1. (001) Au3 Hg1 In3 N4 Sc9 surface (P2/m): ML-DFT-PBEsol work function Φ 4.3 eV